Estimated by a model fitted to DFT

A La atom occupying a Hf lattice site adjacent to a P atom occupying an O lattice site in HfO2 (space group Pca21) was studied in estimated HSE06, where its pairing energy for La(Hf) (q = -1) + P(O) (q = +5) → (La(Hf)–P(O)) (q = +4) (positive means attraction) equals 1.39 eV.